According to ML-r2SCAN, ZnZr(SO4)3 (#57) has an effective mass of electrons of 4 m_e.